Q: What does ML-HSE06 hybrid DFT give for an As interstitial in BAs [F-43m] (remark: further charges may be stable)?
A: The acceptor level (0/1−) above E_v is 1.11 eV.

Task: estimate the ML-r2SCAN meta-GGA result for 69.4SnO2·26.9ZnO·3.6Li2O glass (remark: a learned potential made the glass).
Answer: static dielectric constant 14.5

Q: What does ML-r²SCAN+rVV10 give for 75.8PbO·12.4Bi2O3·11.8La2O3 glass (remark: a learned potential made the glass)?
A: The tensile modulus is 34.6 GPa.

Q: What does ML-r2SCAN meta-GGA give for 68.2SiO2·13.6Y2O3·18.2MgO glass (remark: a learned potential made the glass)?
A: The energy of formation is -3.14 eV per atom.

Q: What does ML-r²SCAN+rVV10 with HSE06 band edges give for a Co3O4(111)/MoSe2(0001) stack, fit 2?
A: The hole barrier from Co3O4 into MoSe2 is -0.82 eV.

Q: What does ML-r²SCAN+rVV10, quasi-harmonic to first order give for Sr4CdGa2Te3S5 [Pnma]?
A: The direction-averaged linear expansion coefficient α_L(300 K) computed with the r2SCAN functional is 15.1 ×10⁻⁶ K⁻¹.

Task: estimate the ML-HSE06 hybrid DFT result for ZrSeO5 [C2/c].
Answer: electronic contribution to the dielectric constant 3.39

Task: estimate the ML-r2SCAN meta-GGA result for CaAu4Zn12(100) [Im-3].
Answer: vacuum work function 3.93 eV

Q: What does ML-r2SCAN meta-GGA give for the (11-20) surface of Ti2ZnMo2 [R-3m]?
A: The specific surface energy is 2.23 J/m2.

Q: What does ML-r2SCAN meta-GGA give for VFeCoIn [Pmmm]?
A: The predicted band-gap energy is 0.00 eV.

Q: What does ML-r²SCAN+rVV10 give for amorphous Si73Ni27 oxynitride with 48% N (remark: a learned potential made the glass)?
A: The formation energy E_f is -1.77 eV per atom.

Task: estimate the ML-r²SCAN+rVV10 with HSE06 band edges result for a ThCl4(101)/perovskite CaSnO3(010) stack.
Answer: hole barrier from ThCl4 into CaSnO3 0.17 eV